Approximate values: calculated results with some random noise added.

Approximate r2SCAN+rVV10 unrelaxed work of separation W_sep for monolayer GaSe on RhTe2: 0.5 J m-2.
In the case of O vacancy in HfSiO4 (I41/amd), the (2-/0) defect level above the top of the valence band from approximate r2SCAN meta-GGA is about 5.89 eV.
Density functional theory with approximate r2SCAN meta-GGA puts the metastable (2+/3+) defect level above the top of the valence band for C on O's site next to Ge on Al's site in α-Al2O3 (R-3c) (remark: C_O–Ge_Al(+3) has rearranged away from the named sites) at about 1.3 eV.
For the GaP/Si(001) heterojunction with O incorporated interstitially at the interface (areal density 1.69 × 10¹⁴ cm⁻²), we find the approximate r2SCAN meta-GGA dopant segregation energy (interface minus Si bulk) to be about -0.3 eV.
Based on approximate HSE06 hybrid DFT, the binding energy Eb (positive means attraction) for EF at midgap for an Al atom occupying an Y lattice site complexed with a F atom occupying an O lattice site (AlY–FO) in cubic yttrium oxide is estimated at about 0.5 eV.
The value we adopt for the approximate r2SCAN meta-GGA peak energy of the highest guest-atom jump of B migration by the vacancy mechanism in SiC (P63mc, 4H, on C's site, paired with a vacancy of C, charge -1) is 2.90 eV.
Within approximate r2SCAN meta-GGA, the upper-bound estimate of the three-dimensional migration energy barrier for migration of the S interstitial in α-quartz germanium dioxide (neutral charge state) comes to 1.2 eV.
Modelling Mg_Ge or Mg_Si at the Si0.75Ge0.25/Si(001) interface (areal density 1.69 × 10¹⁴ cm⁻²) (remark: the alloy is an ordered stand-in) with approximate r2SCAN meta-GGA, one finds that the impurity segregation energy (interface minus bulk Si0.75Ge0.25) is about 0.05 eV.
Method: approximate HSE06 hybrid DFT; property: binding energy Eb (positive means attraction) for F(O)[+] + V(Al)[2-] ⇌ (F(O)–V(Al))[-]; structure: a F atom occupying an O lattice site complexed with an Al monovacancy (FO–VAl) in theta-alumina; value: 2.36 eV.
The value we adopt for the approximate r2SCAN meta-GGA metastable (0/+) defect level above the top of the valence band of a W atom occupying a Hf lattice site complexed with a Hf monovacancy (WHf–VHf) in HfZrO4 (HZO) (Pc, long-range-ordered alloy) (remark: the host may rearrange around W_Hf–v_Hf(+1); W_Hf–v_Hf can rearrange into a lower defect; a level of W_Hf–v_Hf may be missing) is 0.6 eV.
The approximate r2SCAN+rVV10 data give the unrelaxed work of separation W_sep for SnS2 monolayer supported on Sn(100) as about 0.20 J m-2.
The predicted diffusional activation energy for vacancy-assisted diffusion of substitutional Ag on Ru sites in hcp ruthenium, using approximate r2SCAN meta-GGA, is about 4.56 eV.
[approximate r2SCAN with HSE06 band edges] The n-type SBH for YAu on 3C-SiC(001) (remark: this method failed its lab check) is about 0.16 eV.
We consider a C antisite on the Si site complexed with a Ge atom occupying a Si lattice site (CSi–GeSi) in 4H-silicon carbide (P63mc), for which the approximate HSE06 hybrid DFT binding energy Eb (positive means attraction) for neutral defects is 0.39 eV.
